Machine-learning estimates, not calculations

| Crystal | Functional | Work of separation [J/m²] |
|---|---|---|
| CdO(100) (Fm-3m) with a K2PtCl6(100) (Fm-3m) overlayer | surrogate r2SCAN+rVV10 | 0.27 |